A fitted model's guesses for materials that may not exist

At the ML-HSEsol level, Li<sub>7</sub>Be<sub>7</sub>SnAs<sub>10</sub> (space group P2<sub>1</sub>) shows a static dielectric constant κ of 14.8.
According to ML-r2SCAN+rVV10, ZrAlHfON glass (19.3 at.% Zr, 12.5 at.% Al, 8.4 at.% Hf, 31.1 at.% O and 28.7 at.% N) (remark: a learned potential made the glass) has a density (d) of 6.00 g/cc.